Properties predicted by machine learning for real and hypothetical materials:

crystal & space group & system & method & remark & result \\
\hline
SrLi3Mg6 & Pmc21 & neutral Mg vacancy (V_Mg), Mg-rich & ML-DFT (r2SCAN) & - & E_f 0.67 eV \\
a-Si17.6Sr12.4Mg7.6Ti2.4O60 & - & - & ML-DFT (r2SCAN) & a learned potential made the glass & formation energy per atom (ΔE_f) -3.11 eV/atom \\
Ga2AsP(001)–VPd2 interface & - & - & ML-DFT (r2SCAN) & - & interface energy per unit area 0.30 J m⁻² \\
amorphous Ba48Cu44Ge8 oxide & - & - & ML-r2SCAN+rVV10 & a learned potential made the glass & E-modulus 45.0 GPa \\
LaAlO3/Sr0.5Pb0.5Zr0.5Ti0.5O3 on KTaO3(001) & - & - & an ML model of a dielectric-dependent hybrid + SOC & this method failed a lab check & conduction-band offset (Sr0.5Pb0.5Zr0.5Ti0.5O3 minus LaAlO3) -0.96 eV \\
amorphous Al2O3–crystalline W3ZnC4 interface & - & - & ML-DFT (r2SCAN) & a learned potential made the glass & work of adhesion W_ad for rigid separation 1.03 J m⁻² \\
amorphous Al2O3–W3Si interface & - & - & ML-DFT (r2SCAN) & a learned potential made the glass; this method failed a lab check & effective metal work function 4.15 eV \\
SnBa2O5Se & P21/c & - & ML-hybrid DFT (HSE06) & - & estimated electronic band gap 3.71 eV \\
CdSrOTe & P63mc & - & ML-r2SCAN+rVV10 & - & E_form -1.77 eV/atom \\
Ti4CdBa3O12 & Im-3m & - & ML-hybrid DFT (HSE06) & - & optical dielectric constant 5.54 \\
antimony telluride (001) & C2/m & from the bulk band edges & ML-r2SCAN+rVV10 & - & valence band maximum below the vacuum level 4.74 eV \\
Sn(100)/V-terminated VB2(0001) (aluminium diboride structure) interface & - & - & ML-r2SCAN+rVV10 & this method failed a lab check & interfacial cleavage energy 3.45 J m⁻² \\
SnAlMgNaRbS5 (100) & P2221 & - & ML-DFT (r2SCAN) & - & surface energy σ 0.32 J m⁻² \\
BaTa on amorphous ZrO2 with 7 O/nm² between them & - & - & ML-DFT (r2SCAN) & a learned potential made the glass; this method failed a lab check & effective metal work function 3.44 eV \\
Sr5Hg2Si8 & Immm & (001) surface & ML-DFT (r2SCAN) & - & work function 2.29 eV \\
amorphous bismuth-germanium-silicon-tellurium (12 at.% Bi, 27 at.% Ge, 3 at.% Si and 58 at.% Te) & - & - & ML-r2SCAN with HSE06's shift & a learned potential made the glass; this method failed a lab check & estimated optical band gap (Tauc) 0.60 eV \\
SnNaP & P63mc & - & ML-DFT (r2SCAN) & - & elastic shear modulus 21.4 GPa \\
P4/nmm LaOCl(001) on I4/mmm Sr3Ti2O7(001) & - & - & ML-r2SCAN+rVV10 with HSE06 band edges & - & valence-band offset (LaOCl minus Sr3Ti2O7) -3.14 eV \\
CuZn(110)/Ta2O5(100) (B-type pentoxide structure) interface & - & - & ML-r2SCAN+rVV10 with HSE06 band edges & - & φ_Bn 0.56 eV \\
AgFeO2 & R-3m & (01-12) surface & ML-r2SCAN+rVV10 & - & valence band maximum below the vacuum level 5.17 eV \\
Mn4AlSi2Ni & F-43m & - & ML-DFT (r2SCAN) & - & K_0 132 GPa \\
Ta & Im-3m & dilute Nb solute & ML-DFT (r2SCAN) & - & heat of solution with respect to the pure elemental solute 0.06 eV \\
Rh2PtGe4 & C2/m & (10-1) surface & ML-DFT (r2SCAN) & - & work function 4.61 eV \\
TiSrGeO6 & P312 & - & ML-r2SCAN and HSE06 & - & optical dielectric constant 3.74 \\